Surrogate-model predictions

formula & theory & remark & ideal work of separation (W_sep) [J/m2] \\
\hline
C2/m MnPS3(001) on I4/mmm PbF4(001) & ML-r²SCAN+rVV10 & - & 0.37 \\
Al(111)/ZrIr3(100) & ML-r²SCAN+rVV10 & - & 6 \\
P63/mmc Zr(10-11) on Pnma MgB4(101) & ML-r²SCAN+rVV10 & this method failed a lab check: work of separation & 3.11 \\
V2B3(010)/ZnGa2Te4(100) & ML-r²SCAN+rVV10 & this method failed a lab check: work of separation & 1.91 \\